Surrogate-model predictions

At the ML-predicted r2SCAN+rVV10 level, tetragonal LaCuOS(001)/cubic Ge(110) shows a work of separation W$_{sep}$ of 1.47 J m⁻². According to ML-predicted r2SCAN+rVV10, P4/mbm Mo3B2(110) on Fm-3m Cu(100) has a work of separation W$_{sep}$ of 4.2 J m⁻². At the ML-predicted r2SCAN+rVV10 level, face-centered cubic Al(100)/orthorhombic Ag$_2$SO$_4$(011) (remark: this method failed a lab check: work of separation) shows a work of separation W$_{sep}$ of 1.59 J m⁻². According to ML-predicted r2SCAN+rVV10, rhombohedral Zr$_3$O(0001)/ilmenite-type CaSnO$_3$(0001) (remark: this method failed a lab check: work of separation) has a work of separation W$_{sep}$ of 2.23 J m⁻². At the ML-predicted r2SCAN+rVV10 level, rhombohedral PtTe(0001)/hexagonal Ti(0001) shows a work of separation W$_{sep}$ of 2.48 J m⁻². According to ML-predicted r2SCAN+rVV10, Pm-3m NbO(100) on Fm-3m LaBi(100) has a work of separation W$_{sep}$ of 1.58 J m⁻². At the ML-predicted r2SCAN+rVV10 level, monoclinic Pd$_5$B$_2$(100)/orthorhombic Si$_2$N$_2$O(110) (remark: this method failed a lab check: work of separation) shows a work of separation W$_{sep}$ of 2.5 J m⁻². According to ML-predicted r2SCAN+rVV10, tetragonal Si$_3$Ge(112) [diamond structure (110)]/cubic LiBr(110) has a work of separation W$_{sep}$ of 0.66 J m⁻². At the ML-predicted r2SCAN+rVV10 level, cubic CoGa(110)/cubic CaSe(100) (remark: this method failed a lab check: work of separation) shows a work of separation W$_{sep}$ of 0.76 J m⁻². According to ML-predicted r2SCAN+rVV10, cubic ScAs(100)/cubic RuS$_2$(100) (remark: this method failed a lab check: work of separation) has a work of separation W$_{sep}$ of 1.67 J m⁻². According to ML-predicted r2SCAN+rVV10, I4/mmm Cs2HgO2(001) on I-42d AgAlTe2(110) has a work of separation W$_{sep}$ of 0.33 J m⁻². According to ML-predicted r2SCAN+rVV10, P63/mmc Ti2AlC(0001) on Pca21 HfO2(100) (remark: this method failed a lab check: work of separation) has a work of separation W$_{sep}$ of 2.8 J m⁻². According to ML-predicted r2SCAN+rVV10, F-43m InP(110) on Amm2 KNbO3(010) has a work of separation W$_{sep}$ of 0.93 J m⁻². At the ML-predicted r2SCAN+rVV10 level, R-3m NaYS2(0001) on P21/c HfO2(10-1) shows a work of separation W$_{sep}$ of 0.56 J m⁻². At the ML-predicted r2SCAN+rVV10 level, P21/m HfS3(001) on R3m InSe(0001) shows a work of separation W$_{sep}$ of 0.28 J m⁻². According to ML-predicted r2SCAN+rVV10, cubic Si(100)/cubic antiperovskite K$_3$OI(110) has a work of separation W$_{sep}$ of 0.39 J m⁻². At the ML-predicted r2SCAN+rVV10 level, anti-ThCr2Si2-type La$_2$BiO$_2$(103)/B2 NdHg(111) shows a work of separation W$_{sep}$ of 1.47 J m⁻². According to ML-predicted r2SCAN+rVV10, cubic FeRh(110)/cubic Ni$_3$Ge(110) has a work of separation W$_{sep}$ of 4.55 J m⁻². According to ML-predicted r2SCAN+rVV10, F-43m LiZnP(110) on P4/nmm NdSF(001) has a work of separation W$_{sep}$ of 0.85 J m⁻². According to ML-predicted r2SCAN+rVV10, tetragonal AuI(001)/orthorhombic InOF(011) has a work of separation W$_{sep}$ of 0.28 J m⁻². According to ML-predicted r2SCAN+rVV10, the Ta-terminated 211 MAX-structured Ta$_2$AlC(0001)–Rh(001) interface (remark: this method has passed no lab check, and failed one on pairs that react) has a work of separation W$_{sep}$ of 6.68 J m⁻². According to ML-predicted r2SCAN+rVV10, cubic Ge(110)/orthorhombic CaZrO$_3$(100) has a work of separation W$_{sep}$ of 1.37 J m⁻². At the ML-predicted r2SCAN+rVV10 level, cubic CaO(100)/tetragonal BaS$_3$(100) shows a work of separation W$_{sep}$ of 0.42 J m⁻². At the ML-predicted r2SCAN+rVV10 level, γ-Ni(110)/body-centered cubic Nb(110) shows a work of separation W$_{sep}$ of 4.57 J m⁻². At the ML-predicted r2SCAN+rVV10 level, Pa-3 PtP2(100) on P-3m1 BaMg2Bi2(0001) shows a work of separation W$_{sep}$ of 1.21 J m⁻². According to ML-predicted r2SCAN+rVV10, hexagonal TiB$_2$(10-11)/double perovskite Ca$_3$WO$_6$(10-1) (remark: this method failed a lab check: work of separation) has a work of separation W$_{sep}$ of 2.04 J m⁻². At the ML-predicted r2SCAN+rVV10 level, P63/mmc Ru(10-11) on Pnma TcP3(100) (remark: this method failed a lab check: work of separation) shows a work of separation W$_{sep}$ of 3.71 J m⁻². According to ML-predicted r2SCAN+rVV10, the GeO$_2$(101) (rutile type)–Zr(0001) interface (remark: this method failed a lab check: a work of adhesion's change between two substrates) has a work of separation W$_{sep}$ of 5.88 J m⁻². At the ML-predicted r2SCAN+rVV10 level, monoclinic LaTaO$_4$(100)/NaCl-type NaI(110) shows a work of separation W$_{sep}$ of 0.48 J m⁻². At the ML-predicted r2SCAN+rVV10 level, orthorhombic V$_6$Si$_5$(011)/tetragonal Ta$_2$Si(211) shows a work of separation W$_{sep}$ of 4.05 J m⁻². At the ML-predicted r2SCAN+rVV10 level, cubic Fe(100)/rhombohedral Ge$_4$As$_2$Te$_7$(0001) (remark: this method failed a lab check: work of separation) shows a work of separation W$_{sep}$ of 2.04 J m⁻². According to ML-predicted r2SCAN+rVV10, cubic ZrRu(100)/tetragonal MgSiAs$_2$(110) (remark: this method failed a lab check: work of separation) has a work of separation W$_{sep}$ of 3.33 J m⁻².